RbPCl₂? ML-estimated forbidden gap is 2.70 eV.
SrH4NCl3? ML-estimated forbidden gap is 7.94 eV.
Ce₂Te₀.₉Ir₀.₁O₂? ML-estimated forbidden gap is 1.70 eV.
InHg4As2.6Br3.4? ML-estimated forbidden gap is 1.90 eV.
Ba₃Gd₂(AsS₄)₄? ML-estimated forbidden gap is 2.59 eV.
In0.5Ga0.5As0.56Sb0.44? ML-estimated forbidden gap is 0.37 eV.